Estimates, from a fitted model

# ML-estimated heat of formation [eV/atom]
Mn2S7 is -0.53
KCdBr3 is -1.48
P2Au3 is -0.03
Sc3Eu2Br9Cl6 is -2.19
RbH3Pb4I4O4 is -1.05
PO2 is -2.17
SrSiF6 is -3.81
RbCuBr3 is -1.14
Zr2Ge3F20 is -3.10
Si0.06Ge0.94 is -0.03
Yb2Pd2Sn is -0.91
Sn4Sr5 is -0.68
rhombohedral magnesium silicofluoride (R-3m) is -3.66
Tm2Sr3H6O9 is -2.49
Y6O11 is -3.57
SnRu2S6 is -0.55
Co2K4N2O9 is -1.19
Ru4La3Si4 is -0.81
CoPb3 is 0.09
CoI3 is -0.26
MgLi3 is -0.03
TbBN2 is -1.48
tetragonal Li3Se2 (P-421m) is -1.26
cubic SbHg3 (Pm-3m) is 0.00
Lu6Si6PbO23 is -3.33
CuFe2Eu12As6O7 is -2.11
lithium hexafluorostannate is -2.99
cubic HfAl0.3Zn2.7 (Pm-3m) is -0.32
BaTe2O7 is -1.66
Ce0.6Cu0.4La0.4Te2 is -1.35
Mn2Nd2S12O29 is -1.69
FeTi2Ge is -0.53